| Formula | Symmetry | Functional | Estimated energy band gap [eV] |
|---|---|---|---|
| TaCo4Al | No. 216 | ML-r2SCAN | 0.00 |